## ZrSc/a-SiO₂ interface
ML-r2SCAN results
remark: a learned potential made the glass; this method failed a lab check
metal gate effective work function: 3.43 eV

## crystalline W₃Mo/a-ZrO₂ interface
ML-r2SCAN results
remark: a learned potential made the glass; this method failed a lab check
metal gate effective work function: 3.99 eV

## FeGa/a-SiO₂ interface
ML-r2SCAN results
remark: a learned potential made the glass; this method failed a lab check
metal gate effective work function: 4.26 eV

## HfBa on amorphous SiO2
ML-r2SCAN results
remark: a learned potential made the glass; this method failed a lab check
metal gate effective work function: 2.80 eV

## W₃Hf/a-HfO₂ interface
ML-r2SCAN results
remark: a learned potential made the glass; this method failed a lab check
metal gate effective work function: 3.67 eV

## FeSb/a-HfO₂ interface
ML-r2SCAN results
remark: a learned potential made the glass; this method failed a lab check
metal gate effective work function: 4.65 eV

## crystalline Hf₃TaN₄/a-ZrO₂ interface, interfacial oxygen 7 nm⁻²
ML-r2SCAN results
remark: a learned potential made the glass; this method failed a lab check
metal gate effective work function: 3.97 eV

## Mg₃Sn/a-HfSiO₄ interface, interfacial oxygen 4.5 nm⁻²
ML-r2SCAN results
remark: a learned potential made the glass; this method failed a lab check
metal gate effective work function: 3.78 eV